Ti3Cr2Cu2Se14 (space group P-3m1) was studied in ML-r2SCAN meta-GGA, where its resistivity at 300 K equals 108 μΩ cm. Within ML-r2SCAN meta-GGA, Ba$_{7}$Be$_{9}$Al$_{4}$Pd$_{15}$ intermetallic (space group Pnma) is found to have a plasma frequency of 2.4 eV. the Mg$_{3}$P$_{2}$(110) [Ia$\bar{3}$]/BaAgP(10$\bar{1}$0) [P6$_{3}$/mmc] heterojunction was studied in ML-r2SCAN+rVV10 with HSE06 band edges, where its valence offset (film less substrate) equals -1.5 eV. Within ML-r2SCAN+rVV10, Ni$_{4}$Cu$_{5}$ intermetallic (space group P4/mmm) is found to have a predicted band gap of 0.0 eV.